{"compound": "tetragonal V5W4Rh", "space_group": "No. 123", "method": "ML-DFT-r2SCAN", "bulk resistivity times mean free path along the axis where the product is largest [×10⁻¹⁶ Ω m²]": 18.7}
{"compound": "Mn2B5", "space_group": "I4/mmm", "method": "ML-DFT-r2SCAN", "bulk resistivity times mean free path along the axis where the product is largest [×10⁻¹⁶ Ω m²]": 66}
{"compound": "MgScMnMoN4", "space_group": "Cmm2", "method": "ML-DFT-r2SCAN", "bulk resistivity times mean free path along the axis where the product is largest [×10⁻¹⁶ Ω m²]": 171}
{"compound": "monoclinic Hf4Mg5Pd2", "space_group": "No. 10", "method": "ML-DFT-r2SCAN", "bulk resistivity times mean free path along the axis where the product is largest [×10⁻¹⁶ Ω m²]": 28.7}
{"compound": "tetragonal AgCo2", "space_group": "No. 129", "method": "ML-DFT-r2SCAN", "bulk resistivity times mean free path along the axis where the product is largest [×10⁻¹⁶ Ω m²]": 13.6}
{"compound": "tetragonal BaIrSn5", "space_group": "No. 123", "method": "ML-DFT-r2SCAN", "bulk resistivity times mean free path along the axis where the product is largest [×10⁻¹⁶ Ω m²]": 33.4}
{"compound": "orthorhombic Ca2GaP", "space_group": "No. 38", "method": "ML-DFT-r2SCAN", "bulk resistivity times mean free path along the axis where the product is largest [×10⁻¹⁶ Ω m²]": 180}
{"compound": "rhombohedral SrLa3Al8", "space_group": "No. 160", "method": "ML-DFT-r2SCAN", "bulk resistivity times mean free path along the axis where the product is largest [×10⁻¹⁶ Ω m²]": 21.9}
{"compound": "Ba2MgGa2", "space_group": "C2/m", "method": "ML-DFT-r2SCAN", "bulk resistivity times mean free path along the axis where the product is largest [×10⁻¹⁶ Ω m²]": 47.4}
{"compound": "orthorhombic Ac2FeB2", "space_group": "No. 65", "method": "ML-DFT-r2SCAN", "bulk resistivity times mean free path along the axis where the product is largest [×10⁻¹⁶ Ω m²]": 34.1}
{"compound": "monoclinic Sc2Ga8Al", "space_group": "No. 12", "method": "ML-DFT-r2SCAN", "bulk resistivity times mean free path along the axis where the product is largest [×10⁻¹⁶ Ω m²]": 17.9}
{"compound": "tetragonal Hf2CrPd", "space_group": "No. 123", "method": "ML-DFT-r2SCAN", "bulk resistivity times mean free path along the axis where the product is largest [×10⁻¹⁶ Ω m²]": 18.8}
{"compound": "Fe4B", "space_group": "Pm", "method": "ML-DFT-r2SCAN", "bulk resistivity times mean free path along the axis where the product is largest [×10⁻¹⁶ Ω m²]": 19.9}
{"compound": "Mg3Zn4Ti4", "space_group": "P-1", "method": "ML-DFT-r2SCAN", "bulk resistivity times mean free path along the axis where the product is largest [×10⁻¹⁶ Ω m²]": 54}
{"compound": "tetragonal HoTi3Sn", "space_group": "No. 129", "method": "ML-DFT-r2SCAN", "bulk resistivity times mean free path along the axis where the product is largest [×10⁻¹⁶ Ω m²]": 51}
{"compound": "orthorhombic Ca3AgZn2", "space_group": "No. 65", "method": "ML-DFT-r2SCAN", "bulk resistivity times mean free path along the axis where the product is largest [×10⁻¹⁶ Ω m²]": 12.7}